# A fitted model's guesses for materials that may not exist

Formula & Theory & Interface energy [J/m²] \\
\hline
LaPd$_{3}$ on AlSb(110) & ML-r2SCAN & -0.18 \\
YGa$_{2}$ on O-terminated diamond(111) & ML-r2SCAN & -4.94 \\
Zr$_{2}$Ni on F-terminated diamond(001) & ML-r2SCAN & -2.31 \\
PtSn on GaP(001) & ML-r2SCAN & 0.93 \\
IrSn on CdZnTe$_{2}$(110) & ML-r2SCAN & 0.82 \\
OsB2 on ZnSe(001) & ML-r2SCAN & 1.98 \\
Ag$_{3}$Sb on AlSb(001) & ML-r2SCAN & 0.54 \\
CaAl$_{2}$ on Ge(001) & ML-r2SCAN & 0.14 \\